Hint: Cs4U2Nb2O12.87Ge0.13 has an ML-estimated atomic volume of 19.58 Å³.